{"compound": "PtGe/GaP(100) Schottky junction", "method": "ML-DFT (r2SCAN)", "interface energy per unit area [J/m²]": 0.80}